According to ML-r2SCAN+D3, melt-quenched amorphous Sb29Te15Se56 (remark: a learned potential made the glass) has an E_form of -0.09 eV atom⁻¹.